Estimates from a network trained on simulations for known or invented materials:

According to ML-HSE06+SOC, the Zn<sub>0.3125</sub>Mg<sub>0.6875</sub>S<sub>0.875</sub>Se<sub>0.125</sub>–GaP<sub>0.1875</sub>As<sub>0.8125</sub> heterointerface, strained to MgS (001) (remark: this method failed a lab check) has a VBO (Zn<sub>0.3125</sub>Mg<sub>0.6875</sub>S<sub>0.875</sub>Se<sub>0.125</sub> − GaAs<sub>0.8125</sub>P<sub>0.1875</sub>) of -1.94 eV.
At the ML-HSE06+SOC level, the Ga<sub>0.75</sub>In<sub>0.25</sub>As–Al<sub>0.8125</sub>In<sub>0.1875</sub>As heterointerface, strained to InP (001) (remark: this method failed a lab check) shows a VBO (In<sub>0.25</sub>Ga<sub>0.75</sub>As − In<sub>0.1875</sub>Al<sub>0.8125</sub>As) of 0.43 eV.
At the ML-HSE06+SOC level, the GaP<sub>0.0625</sub>As<sub>0.9375</sub>–Al<sub>0.3125</sub>In<sub>0.6875</sub>P heterointerface, strained to Cd<sub>0.125</sub>Mg<sub>0.875</sub>S<sub>0.9375</sub>Se<sub>0.0625</sub> (001) (remark: this method failed a lab check) shows a VBO (GaAs<sub>0.9375</sub>P<sub>0.0625</sub> − In<sub>0.6875</sub>Al<sub>0.3125</sub>P) of 0.59 eV.
According to ML-HSE06+SOC, the Ga<sub>0.875</sub>In<sub>0.125</sub>As–In<sub>0.375</sub>Al<sub>0.625</sub>As<sub>0.5625</sub>P<sub>0.4375</sub> heterointerface, strained to GaAs (001) (remark: this method failed a lab check) has a VBO (In<sub>0.125</sub>Ga<sub>0.875</sub>As − In<sub>0.375</sub>Al<sub>0.625</sub>As<sub>0.5625</sub>P<sub>0.4375</sub>) of 0.51 eV.
At the ML-HSE06+SOC level, the Ge<sub>0.96875</sub>Si<sub>0.03125</sub>–Ge heterointerface, strained to Si (001) (remark: this method failed a lab check) shows a VBO (Si<sub>0.03125</sub>Ge<sub>0.96875</sub> − Ge) of -0.04 eV.
At the ML-HSE06+SOC level, Zn0.5625Cd0.4375Se/Cd0.3125Mg0.6875S0.625Se0.375 on InP(001) (remark: this method failed a lab check) shows a VBO (Zn<sub>0.5625</sub>Cd<sub>0.4375</sub>Se − Cd<sub>0.3125</sub>Mg<sub>0.6875</sub>S<sub>0.625</sub>Se<sub>0.375</sub>) of 0.79 eV.
According to ML-HSE06+SOC, the ZnSe<sub>0.875</sub>S<sub>0.125</sub>–Hg<sub>0.0625</sub>Mg<sub>0.9375</sub>S<sub>0.5625</sub>Se<sub>0.4375</sub> heterointerface, strained to GaAs (001) (remark: this method failed a lab check) has a VBO (ZnS<sub>0.125</sub>Se<sub>0.875</sub> − Hg<sub>0.0625</sub>Mg<sub>0.9375</sub>S<sub>0.5625</sub>Se<sub>0.4375</sub>) of 0.87 eV.
According to ML-HSE06+SOC, In0.1875Al0.0625Ga0.75As/AlAs on CdS(001) (remark: this method failed a lab check) has a VBO (In<sub>0.1875</sub>Al<sub>0.0625</sub>Ga<sub>0.75</sub>As − AlAs) of 0.49 eV.
At the ML-HSE06+SOC level, GaAs0.625Sb0.375/GaSb on InP(001) (remark: this method failed a lab check) shows a VBO (GaAs<sub>0.625</sub>Sb<sub>0.375</sub> − GaSb) of -0.47 eV.
At the ML-HSE06+SOC level, the Ga<sub>0.6875</sub>In<sub>0.3125</sub>P–GaP heterointerface, strained to AlAs<sub>0.75</sub>P<sub>0.25</sub> (110) (remark: this method failed a lab check) shows a VBO (In<sub>0.3125</sub>Ga<sub>0.6875</sub>P − GaP) of -0.09 eV.
According to ML-HSE06+SOC, the Al<sub>0.3125</sub>In<sub>0.6875</sub>As–InP heterointerface, strained to Al<sub>0.875</sub>Ga<sub>0.125</sub>Sb (001) (remark: this method failed a lab check) has a VBO (In<sub>0.6875</sub>Al<sub>0.3125</sub>As − InP) of 0.17 eV.
According to ML-HSE06+SOC, the In<sub>0.125</sub>Al<sub>0.3125</sub>Ga<sub>0.5625</sub>As–GaP<sub>0.1875</sub>As<sub>0.8125</sub> heterointerface, strained to GaAs (110) (remark: this method failed a lab check) has a VBO (In<sub>0.125</sub>Al<sub>0.3125</sub>Ga<sub>0.5625</sub>As − GaAs<sub>0.8125</sub>P<sub>0.1875</sub>) of -0.04 eV.
According to ML-HSE06+SOC, the GaAs–In<sub>0.625</sub>Al<sub>0.375</sub>As<sub>0.8125</sub>Sb<sub>0.1875</sub> heterointerface, strained to InP (001) (remark: this method failed a lab check) has a VBO (GaAs − In<sub>0.625</sub>Al<sub>0.375</sub>As<sub>0.8125</sub>Sb<sub>0.1875</sub>) of 0.04 eV.
According to ML-HSE06+SOC, InP/In0.5625Al0.25Ga0.1875As0.8125P0.1875 on GaAs(001) (remark: this method failed a lab check) has a VBO (InP − In<sub>0.5625</sub>Al<sub>0.25</sub>Ga<sub>0.1875</sub>As<sub>0.8125</sub>P<sub>0.1875</sub>) of -0.26 eV.
At the ML-HSE06+SOC level, the Al<sub>0.6875</sub>Ga<sub>0.3125</sub>As<sub>0.4375</sub>Sb<sub>0.5625</sub>–In<sub>0.5</sub>Al<sub>0.5</sub>As<sub>0.9375</sub>Sb<sub>0.0625</sub> heterointerface, strained to InP (110) (remark: this method failed a lab check) shows a VBO (Al<sub>0.6875</sub>Ga<sub>0.3125</sub>As<sub>0.4375</sub>Sb<sub>0.5625</sub> − In<sub>0.5</sub>Al<sub>0.5</sub>As<sub>0.9375</sub>Sb<sub>0.0625</sub>) of 0.35 eV.
At the ML-HSE06+SOC level, the MgSe–In<sub>0.625</sub>Al<sub>0.375</sub>As<sub>0.75</sub>Sb<sub>0.25</sub> heterointerface, strained to GaSb (001) (remark: this method failed a lab check) shows a VBO (MgSe − In<sub>0.625</sub>Al<sub>0.375</sub>As<sub>0.75</sub>Sb<sub>0.25</sub>) of -1.83 eV.
At the ML-HSE06+SOC level, the In<sub>0.1875</sub>Al<sub>0.25</sub>Ga<sub>0.5625</sub>As–In<sub>0.875</sub>Ga<sub>0.125</sub>As<sub>0.6875</sub>P<sub>0.3125</sub> heterointerface, strained to InP (001) (remark: this method failed a lab check) shows a VBO (In<sub>0.1875</sub>Al<sub>0.25</sub>Ga<sub>0.5625</sub>As − In<sub>0.875</sub>Ga<sub>0.125</sub>As<sub>0.6875</sub>P<sub>0.3125</sub>) of 0.03 eV.
At the ML-HSE06+SOC level, the InSb<sub>0.3125</sub>P<sub>0.6875</sub>–Ga<sub>0.6875</sub>Al<sub>0.3125</sub>Sb heterointerface, strained to GaSb (001) (remark: this method failed a lab check) shows a VBO (InP<sub>0.6875</sub>Sb<sub>0.3125</sub> − Al<sub>0.3125</sub>Ga<sub>0.6875</sub>Sb) of -0.33 eV.
According to ML-HSE06+SOC, the In<sub>0.8125</sub>Ga<sub>0.1875</sub>As<sub>0.75</sub>P<sub>0.25</sub>–Mg<sub>0.8125</sub>Zn<sub>0.1875</sub>Se heterointerface, strained to GaSb (110) (remark: this method failed a lab check) has a VBO (In<sub>0.8125</sub>Ga<sub>0.1875</sub>As<sub>0.75</sub>P<sub>0.25</sub> − Zn<sub>0.1875</sub>Mg<sub>0.8125</sub>Se) of 1.49 eV.
According to ML-HSE06+SOC, the Ga<sub>0.9375</sub>Al<sub>0.0625</sub>Sb–GaSb<sub>0.875</sub>As<sub>0.125</sub> heterointerface, strained to In<sub>0.25</sub>Al<sub>0.75</sub>As (001) (remark: this method failed a lab check) has a VBO (Al<sub>0.0625</sub>Ga<sub>0.9375</sub>Sb − GaAs<sub>0.125</sub>Sb<sub>0.875</sub>) of 0.08 eV.
At the ML-HSE06+SOC level, the In<sub>0.0625</sub>Al<sub>0.9375</sub>As<sub>0.3125</sub>P<sub>0.6875</sub>–GaP<sub>0.875</sub>As<sub>0.125</sub> heterointerface, strained to Al<sub>0.5625</sub>Ga<sub>0.4375</sub>P (001) (remark: this method failed a lab check) shows a VBO (In<sub>0.0625</sub>Al<sub>0.9375</sub>As<sub>0.3125</sub>P<sub>0.6875</sub> − GaAs<sub>0.125</sub>P<sub>0.875</sub>) of -0.34 eV.
At the ML-HSE06+SOC level, the MgTe<sub>0.25</sub>S<sub>0.75</sub>–Cd<sub>0.3125</sub>Zn<sub>0.6875</sub>S heterointerface, strained to Ge (110) (remark: this method failed a lab check) shows a VBO (MgS<sub>0.75</sub>Te<sub>0.25</sub> − Zn<sub>0.6875</sub>Cd<sub>0.3125</sub>S) of 0.40 eV.
According to ML-HSE06+SOC, the Ga<sub>0.9375</sub>Al<sub>0.0625</sub>As–Al<sub>0.75</sub>In<sub>0.25</sub>P heterointerface, strained to Al<sub>0.625</sub>Ga<sub>0.375</sub>P (001) (remark: this method failed a lab check) has a VBO (Al<sub>0.0625</sub>Ga<sub>0.9375</sub>As − In<sub>0.25</sub>Al<sub>0.75</sub>P) of 0.99 eV.
According to ML-HSE06+SOC, the GaSb<sub>0.4375</sub>As<sub>0.5625</sub>–In<sub>0.6875</sub>Ga<sub>0.3125</sub>As<sub>0.4375</sub>Sb<sub>0.5625</sub> heterointerface, strained to Al<sub>0.9375</sub>Ga<sub>0.0625</sub>Sb (001) (remark: this method failed a lab check) has a VBO (GaAs<sub>0.5625</sub>Sb<sub>0.4375</sub> − In<sub>0.6875</sub>Ga<sub>0.3125</sub>As<sub>0.4375</sub>Sb<sub>0.5625</sub>) of 0.09 eV.